Estimated by a model fitted to DFT

crystal; symmetry; case; method; result
o-HfO2; Pca21; Sc_Hf substitution next to a F_i interstitial; estimated HSE06; binding energy (positive if they attract) (Sc_Hf(0) + F_i(0) → Sc_Hf–F_i(0)) 0.97 eV
4H-SiC; P63mc; P on C's site next to Sn on Si's site; estimated HSE06; fixed-charge binding energy for P_C(+1) + Sn_Si(0) → P_C–Sn_Si(+1) -0.24 eV